| crystal | method | remark | result |
|---|---|---|---|
| junction between GaN and In0.0625Al0.6875Ga0.25N on AlN(0001) | ML-HSE06 + spin-orbit coupling | this method failed a lab check | valence band offset of GaN with respect to In0.0625Al0.6875Ga0.25N 0.48 eV |
| junction between Cd0.8125Zn0.1875Te and Mg0.75Cd0.25Te on MgTe(001) | ML-HSE06 + spin-orbit coupling | this method failed a lab check | valence band offset of Zn0.1875Cd0.8125Te with respect to Cd0.25Mg0.75Te 0.53 eV |
| AlSb/In0.25Al0.75As0.6875Sb0.3125 on GaSb(001) | ML-HSE06 + spin-orbit coupling | this method failed a lab check | valence band offset of AlSb with respect to In0.25Al0.75As0.6875Sb0.3125 0.15 eV |
| In0.5625Ga0.4375Sb/GaAs on InSb(001) | ML-HSE06 + spin-orbit coupling | this method failed a lab check | valence band offset of In0.5625Ga0.4375Sb with respect to GaAs -0.06 eV |
| junction between In0.1875Ga0.8125As0.9375Sb0.0625 and GaSb0.8125As0.1875 on InP(001) | ML-HSE06 + spin-orbit coupling | this method failed a lab check | valence band offset of In0.1875Ga0.8125As0.9375Sb0.0625 with respect to GaAs0.1875Sb0.8125 -0.51 eV |
| junction between AlAs and In0.3125Al0.5Ga0.1875P on Ge(110) | ML-HSE06 + spin-orbit coupling | this method failed a lab check | valence band offset of AlAs with respect to In0.3125Al0.5Ga0.1875P 0.18 eV |
| junction between Ge0.75Sn0.25 and Zn0.5Cd0.5S0.25Se0.75 on Zn0.0625Cd0.9375S(001) | ML-HSE06 + spin-orbit coupling | this method failed a lab check | valence band offset of Sn0.25Ge0.75 with respect to Zn0.5Cd0.5S0.25Se0.75 1.54 eV |
| junction between Zn0.875Cd0.125S0.625Te0.375 and GaP0.0625As0.9375 on GaAs(001) | ML-HSE06 + spin-orbit coupling | this method failed a lab check | valence band offset of Zn0.875Cd0.125S0.625Te0.375 with respect to GaAs0.9375P0.0625 -0.40 eV |
| junction between Al0.8125In0.1875As and In0.3125Al0.0625Ga0.625As0.75P0.25 on GaAs(001) | ML-HSE06 + spin-orbit coupling | this method failed a lab check | valence band offset of In0.1875Al0.8125As with respect to In0.3125Al0.0625Ga0.625As0.75P0.25 -0.33 eV |
| junction between Ga0.9375Al0.0625Sb and Ga0.875Al0.125Sb on In0.1875Al0.8125Sb(001) | ML-HSE06 + spin-orbit coupling | this method failed a lab check | valence band offset of Al0.0625Ga0.9375Sb with respect to Al0.125Ga0.875Sb 0.03 eV |
| junction between In0.375Ga0.625As0.3125P0.6875 and AlP on GaP(110) | ML-HSE06 + spin-orbit coupling | this method failed a lab check | valence band offset of In0.375Ga0.625As0.3125P0.6875 with respect to AlP 1.10 eV |
| junction between Ge0.9375Si0.0625 and Sn0.0625Ge0.9375 on Si0.21875Ge0.78125(110) | ML-HSE06 + spin-orbit coupling | this method failed a lab check | valence band offset of Si0.0625Ge0.9375 with respect to Ge0.9375Sn0.0625 -0.21 eV |
| junction between Al0.875In0.125As and Ga0.75Al0.25P on AlAs(001) | ML-HSE06 + spin-orbit coupling | this method failed a lab check | valence band offset of In0.125Al0.875As with respect to Al0.25Ga0.75P -0.03 eV |
| junction between Ge0.875Si0.125 and Ge0.96875Si0.03125 on Ge(001) | ML-HSE06 + spin-orbit coupling | this method failed a lab check | valence band offset of Si0.125Ge0.875 with respect to Si0.03125Ge0.96875 -0.07 eV |
| GaAs0.0625P0.3125Sb0.625/In0.8125Al0.1875As0.25P0.75 on AlP(001) | ML-HSE06 + spin-orbit coupling | this method failed a lab check | valence band offset of GaAs0.0625P0.3125Sb0.625 with respect to In0.8125Al0.1875As0.25P0.75 1.02 eV |
| junction between In0.25Al0.375Ga0.375As and InP0.8125As0.1875 on In0.625Al0.375As(110) | ML-HSE06 + spin-orbit coupling | this method failed a lab check | valence band offset of In0.25Al0.375Ga0.375As with respect to InAs0.1875P0.8125 0.24 eV |
| junction between GaSb and GaP on InP(001) | ML-HSE06 + spin-orbit coupling | this method failed a lab check | valence band offset of GaSb with respect to GaP 0.87 eV |
| Si0.09375Ge0.90625/Al0.1875Ga0.8125As0.875P0.125 on GaAs(001) | ML-HSE06 + spin-orbit coupling | this method failed a lab check | valence band offset of Si0.09375Ge0.90625 with respect to Al0.1875Ga0.8125As0.875P0.125 0.67 eV |
| GaAs/Al0.25Ga0.75As0.375P0.625 on GaAs(001) | ML-HSE06 + spin-orbit coupling | this method failed a lab check | valence band offset of GaAs with respect to Al0.25Ga0.75As0.375P0.625 0.32 eV |
| junction between GaP0.1875As0.8125 and Al0.4375In0.5625P on InP(001) | ML-HSE06 + spin-orbit coupling | this method failed a lab check | valence band offset of GaAs0.8125P0.1875 with respect to In0.5625Al0.4375P 0.68 eV |
| junction between Si0.5625Ge0.3125Sn0.125 and Ge0.8125Si0.1875 on Ge(110) | ML-HSE06 + spin-orbit coupling | this method failed a lab check | valence band offset of Si0.5625Ge0.3125Sn0.125 with respect to Si0.1875Ge0.8125 -0.13 eV |
| junction between Ga0.1875In0.8125As and In0.875Ga0.125As0.5P0.5 on InP(001) | ML-HSE06 + spin-orbit coupling | this method failed a lab check | valence band offset of In0.8125Ga0.1875As with respect to In0.875Ga0.125As0.5P0.5 0.26 eV |
| Ge0.875Sn0.125/Al0.125Ga0.875As0.8125Sb0.1875 on InP(001) | ML-HSE06 + spin-orbit coupling | this method failed a lab check | valence band offset of Ge0.875Sn0.125 with respect to Al0.125Ga0.875As0.8125Sb0.1875 0.45 eV |
| junction between Mg0.8125Cd0.1875Se and Al0.75Ga0.25As0.25Sb0.75 on GaSb(001) | ML-HSE06 + spin-orbit coupling | this method failed a lab check | valence band offset of Cd0.1875Mg0.8125Se with respect to Al0.75Ga0.25As0.25Sb0.75 -1.84 eV |